amorphous Hf0.48Zr0.27Ti0.25O2
functional: ML-r²SCAN
remark: a learned potential made the glass
static relative permittivity: 22.5

amorphous Si12Sn13Te38Se37
functional: ML-r2SCAN with HSE06's shift
remark: a learned potential made the glass; this method failed a lab check
predicted optical band gap Eg from the Tauc plot: 0.75 eV

Tl contact to β-Ga2O3 (010)
functional: ML-r2SCAN with HSE06 band edges
remark: this method failed a lab check
n-type barrier height: 0.87 eV

V2TiPt3 in P63/mmc
functional: ML-r²SCAN
formation energy: -0.77 eV per atom

NiAl (110) contact to ML PtTe2
functional: ML-r2SCAN+rVV10
unrelaxed work of adhesion: 1.08 J m⁻²

boron in molybdenum at 800 K
functional: ML-r²SCAN
ΔG_seg (bulk → GB): -2.91 eV

Cs2YLuF8 in Cmcm
functional: ML-r²SCAN
hole effective mass: 17.3 m₀

R3m MoS2(0001) on R-3m RbLaSe2(0001), fit 4
functional: ML-r2SCAN+rVV10 with HSE06 band edges
valence-band edge of MoS2 above that of RbLaSe2: -0.84 eV